According to ML-r2SCAN+U shifted to the HSE06 gap, monoclinic Ca2MnPO6 (P21/m, monoclinic) has a threshold energy for direct absorption of 1 per micrometer of 3.3 eV.

According to ML-r2SCAN+rVV10 shifted to the HSE06 gap, hexagonal K3SeS2 (P-62m, hexagonal) has a threshold energy for direct absorption of 1 per micrometer of 3.5 eV.

According to ML-r2SCAN+rVV10 shifted to the HSE06 gap, orthorhombic La2CuBiSe4 (Cmcm, orthorhombic) has a threshold energy for direct absorption of 1 per micrometer of 1.7 eV.

According to ML-r2SCAN shifted to the HSE06 gap, rhombohedral K3B6O10Br (R3m, rhombohedral) has a threshold energy for direct absorption of 1 per micrometer of 6.8 eV.

According to ML-r2SCAN shifted to the HSE06 gap, monoclinic RbF·H2O (C2/m, monoclinic) has a threshold energy for direct absorption of 1 per micrometer of 7.7 eV.

According to ML-r2SCAN+rVV10 shifted to the HSE06 gap, tetragonal CsAg2Ca2Br7 (I4/mmm, tetragonal) has a threshold energy for direct absorption of 1 per micrometer of 4.1 eV.

At the ML-r2SCAN+rVV10 shifted to the HSE06 gap level, triclinic C14H20O2S2 (P-1, triclinic) shows a threshold energy for direct absorption of 1 per micrometer of 4.6 eV.

According to ML-r2SCAN shifted to the HSE06 gap, orthorhombic Li4NbN3 (Ibca, orthorhombic) has a threshold energy for direct absorption of 1 per micrometer of 4.1 eV.